cubic LuMg (100) deposited on chalcopyrite CuInTe2 (110) by ML-r2SCAN+rVV10 (remark: this method failed a lab check) => work of separation 2.33 J/m²
TiCo2Ge (titanium cobalt germanide) (#225), (111) surface by ML-r2SCAN => work function 3.72 eV
LaRhO2(OH)2 (C2/c) by ML-r2SCAN+rVV10 => bulk modulus 114 GPa
C14H8N2O6Ca (#2) by ML-r2SCAN+rVV10 => formation energy -0.55 eV per atom
Zr3AlCu33Sn intermetallic (#200), (221) surface by ML-PBEsol => surface energy 1.82 J/m²
Na5TbW4O16 (I41/a) by ML-r2SCAN => electronic permittivity 3.03
crystalline HfWN2 on amorphous HfO2 with 2 O/nm² between them by ML-r2SCAN (remark: a learned potential made the glass; this method failed a lab check) => effective work function 4.05 eV
In2Pb2S5 (indium lead sulfide) (#63) by ML-r2SCAN => hole mass 0.62 m_e
Sc5Ru4Zn intermetallic (#123) by ML-r2SCAN => estimated band gap 0.00 eV
W6Co7NiTl3Na9O32 (#1) by ML-r2SCAN+U => shear modulus 26.8 GPa
amorphous silicon tantalum oxide (Ta/(Si+Ta) = 0.23) by ML-r2SCAN (remark: a learned potential made the glass) => estimated gap with tail states 4.28 eV
Pm-3m LaMg(110) on Pm-3m SrTiO3(100) by ML-r2SCAN+rVV10 (remark: this method failed a lab check) => work of separation 2.51 J/m²
NiAl (110) on LiNbO3 (11−20) by ML-r2SCAN+rVV10 with HSE06 band edges => electron barrier 0.75 eV
Sn (I41/amd), dilute Ni solute by ML-r2SCAN => heat of solution from its element 0.56 eV
a-LaPBOx (La:P:B = 61:22:17) by ML-r2SCAN (remark: a learned potential made the glass) => static dielectric constant 16.6
CePd2Si2 (I4/mmm), neutral Si vacancy, Si-rich by ML-r2SCAN => formation energy 2.33 eV